trigonal aluminum protactinium vanadium oxide AlPaVO6 (P312) by ML-r2SCAN shifted to the HSE06 gap => predicted offset of the absorption onset above the band gap 0.081 eV